Estimated by a model fitted to DFT

Within surrogate r2SCAN+rVV10, Cmcm Nb2B3(010) on C2/c Ta2O5(100) (remark: this method failed a lab check: work of separation) is found to have a work of separation of 2.36 J/m². Within surrogate r2SCAN+rVV10, an Au(100)/NdCd(100) stack is found to have a work of separation of 3.18 J/m². a MoGe2(100)/CaSO4(001) stack was studied in surrogate r2SCAN+rVV10 (remark: this method failed a lab check: work of separation), where its work of separation equals 0.23 J/m². Within surrogate r2SCAN+rVV10, a Pd(100)/Re(0001) stack is found to have a work of separation of 4.81 J/m². Within surrogate r2SCAN+rVV10, R-3m TlErS2(0001) on P-3m1 MgBr2(0001) is found to have a work of separation of 0.17 J/m². a LiRhO2(10-14)/InGaO3(11-20) stack was studied in surrogate r2SCAN+rVV10, where its work of separation equals 1.72 J/m². Within surrogate r2SCAN+rVV10, a Ca4As2O(101)/Al4C3(0001) stack is found to have a work of separation of 0.82 J/m². P63/mmc Hf(0001) on I4/mcm TiSb2(101) was studied in surrogate r2SCAN+rVV10, where its work of separation equals 3.12 J/m².